- monoclinic K3ScGe3 [C2/m]: ML-DFT (r2SCAN) modulus of rigidity (G) 12.0 GPa
- triclinic Cs2Rb2Ba6ZnAs30 [P-1]: ML-r²SCAN+rVV10 average electron effective mass 1.12 m_0
- a-HfO2 with a crystalline VC metal gate, with 4.5 interfacial O atoms per nm²: ML-DFT (r2SCAN) (remark: a learned potential made the glass) unrelaxed interfacial separation energy per unit area 3.36 J m⁻²
- Si39Se61 glass (at.%): ML-hybrid DFT (HSE06) (remark: a learned potential made the glass) estimated bandgap without tail states 2.87 eV
- Sc68Y32 glass (at.%): ML-DFT (r2SCAN) (remark: a learned potential made the glass) gravimetric density 3.67 g/cm³
- triclinic Na8TeCl6 [P-1]: ML-DFT (r2SCAN) effective mass of holes 2.79 m_0
- Ga3Ru on amorphous HfO2: ML-DFT (r2SCAN) (remark: a learned potential made the glass) unrelaxed interfacial separation energy per unit area 0.92 J m⁻²
- Ge15As2Se14O3 [P-1]: ML-r²SCAN+rVV10 estimated band gap 0.95 eV
- orthorhombic NbMnRu2 [Pccn], neutral Ru vacancy defect (Vac_{Ru}), Ru-rich: ML-DFT (r2SCAN) defect formation enthalpy ΔHf 2.04 eV
- NiAl(110)/Ta2O5(100) (B-type pentoxide structure) interface: ML-r²SCAN+rVV10 with HSE06 band edges φBn 0.64 eV
- tetragonal Ni2SnO4 [P4122], (110) face, from the bulk band edges: ML-hybrid DFT (HSE06) VBM depth below vacuum 6.54 eV
- hexagonal CdS(10-10) with a SnSe2(0001) overlayer: ML-r²SCAN+rVV10 with HSE06 band edges valence band offset (film relative to the substrate) -0.18 eV